Estimates for ideal, clean interfaces

Within surrogate r²SCAN+rVV10, PaN (111) covered by Ba2Nb5O9 (001) is found to have an ideal work of separation of 2.8 J m⁻².
VIr3 (111) covered by FePt (101) was studied in surrogate r²SCAN+rVV10, where its ideal work of separation equals 4.9 J m⁻².
Within surrogate r²SCAN+rVV10, Na (111) covered by WSi2 (001) is found to have an ideal work of separation of 1.6 J m⁻².
rhombohedral GeTe (11-20) covered by CoSn2 (101) was studied in surrogate r²SCAN+rVV10 (remark: this method failed a lab check: work of separation), where its ideal work of separation equals 0.7 J m⁻².